Machine-learning estimates, not calculations

Calculations on a nearest-neighbor pair of interstitial oxygen and a gallium atom occupying a zirconium site in monoclinic ZrO2 with ML-predicted HSE06 (remark: shallow levels aren't counted) yield a transition level below conduction band (0/-1) of 3.75 eV.
Calculations on a single Cu atom replacing Hf directly beside an extra N atom between lattice sites in monoclinic HfO2 with estimated HSE06 (remark: shallow levels aren't counted) yield a depth of the -3/-4 level below the CBM of 1.87 eV.
With ML-HSE06, we obtain for a C_S substitution paired with Sn substituting for Mo in bulk 2H-MoS2 (remark: shallow levels aren't counted) a depth of the 0/-1 level below the CBM of 1.21 eV.
Calculations on arsenic replacing a silicon atom next to a Li_i interstitial in alpha-quartz SiO2 with surrogate HSE06 (remark: shallow levels aren't counted) yield a +1/0 transition level relative to the CBM (downward) of 4.93 eV.